# Output of a DFT surrogate for known or invented materials (not simulated directly)

Sn<sub>2</sub>FeZr [Cmcm] by ML-r2SCAN meta-GGA => compression modulus 97 GPa
TiCs<sub>2</sub>S<sub>3</sub> [C2/m] by ML-r2SCAN meta-GGA => electronic part of the relative permittivity at the r²SCAN level 3.97
Np<sub>2</sub>OCl<sub>8</sub> [Immm] by ML-r2SCAN meta-GGA => compression modulus 14.0 GPa
Bi<sub>3</sub>Sn<sub>3</sub>W<sub>23</sub> [P4/nmm] by ML-r2SCAN+rVV10 => predicted energy band gap 0.00 eV
ZrLi<sub>8</sub>P<sub>4</sub> [P4<sub>2</sub>mc] by ML-r2SCAN meta-GGA => electronic part of the relative permittivity at the r²SCAN level 6.63
ZnCuY<sub>2</sub> [Fm-3m] by ML-r2SCAN meta-GGA => predicted energy band gap 0.00 eV
ReAcNa<sub>2</sub>Br<sub>5</sub>O<sub>2</sub> [P-1] by ML-r2SCAN+rVV10 => hole effective mass 7.0 mₑ
Y3ScO6 [Cmc21], F on O's site by ML-r2SCAN with HSE06 band edges (remark: further charges may be stable) => (0/+) charge transition level above the VBM 4.66 eV
Al3SiBC4 [R3m] by ML-r2SCAN meta-GGA => formation enthalpy -0.12 eV atom⁻¹
GaAs0.625P0.375/In0.125Ga0.875P on GaP(001) by ML-HSE06+SOC (remark: this method failed a lab check) => E<sub>c</sub>(In<sub>0.125</sub>Ga<sub>0.875</sub>P) - E<sub>c</sub>(GaAs<sub>0.625</sub>P<sub>0.375</sub>) -0.02 eV
Ba<sub>4</sub>KO<sub>4</sub>F [I4/m], (310) surface plane by ML-r2SCAN meta-GGA => ionization potential 3.00 eV
Cu host with Bi solute at T = 450 K by ML-r2SCAN meta-GGA => free energy of solute segregation to grain boundaries -1.05 eV
ZnSiAs2 [I-42d], Al on Si's site by ML-DD-RSH-CAM (remark: further charges may be stable) => (-/0) charge transition level above the VBM 0.02 eV
Sn<sub>4</sub>SrTe<sub>6</sub> [P1] by ML-r2SCAN+rVV10 => formation enthalpy -0.50 eV atom⁻¹
Al<sub>3</sub>Cu<sub>2</sub>Ti [Cmmm] by ML-r2SCAN meta-GGA => ħω_p 4.30 eV
Li3CeGe6Bi2Te3S15 [C2/m, no. 12], nitrogen at the sulfur position (NS) by ML-HSE06 hybrid DFT (remark: further charges may be stable) => (-/0) charge transition level above the VBM 0.60 eV
Ru<sub>2</sub>Fe<sub>6</sub>Y<sub>2</sub>O<sub>17</sub> [Cc] by ML-GW (G0W0 from HSE06) => predicted energy band gap 1.83 eV
Ga<sub>2</sub>CdO<sub>2</sub>S<sub>2</sub> [C2], at 300 K by ML-r2SCAN meta-GGA => lattice thermal conductivity κ<sub>pure</sub> of isotopically pure material 6.9 W m-1 K-1
amorphous As27Se11Ge62 by ML-HSE06 hybrid DFT (remark: a learned potential made the glass) => predicted E<sub>gap</sub> (excl. tail states) 1.52 eV
In<sub>0.5625</sub>Ga<sub>0.4375</sub>As/In<sub>0.25</sub>Al<sub>0.75</sub>As<sub>0.625</sub>Sb<sub>0.375</sub> heterojunction, coherently strained to (110)-oriented Al<sub>0.25</sub>Ga<sub>0.75</sub>Sb by ML-HSE06+SOC (remark: this method failed a lab check) => E<sub>v</sub>(In<sub>0.5625</sub>Ga<sub>0.4375</sub>As) - E<sub>v</sub>(In<sub>0.25</sub>Al<sub>0.75</sub>As<sub>0.625</sub>Sb<sub>0.375</sub>) 0.04 eV
ZrNCl monolayer supported on ZrSiTe by ML-r2SCAN+rVV10 with HSE06 band edges (remark: this method failed a lab check) => n-type Schottky barrier 0.34 eV
amorphous Sn–Hf–O (19 at.% Sn, 14.3 at.% Hf and 66.7 at.% O) by ML-r2SCAN+rVV10 (remark: a learned potential made the glass) => density (d) 7.77 g/cm³
SnIn<sub>5</sub>Se<sub>2</sub> [I4/mmm] by ML-r2SCAN meta-GGA => ħω_p (r²SCAN) 4.94 eV
Rh(001) in contact with YAlO<sub>3</sub>(001) by ML-r2SCAN+rVV10 with HSE06 band edges => n-type Schottky barrier 3.89 eV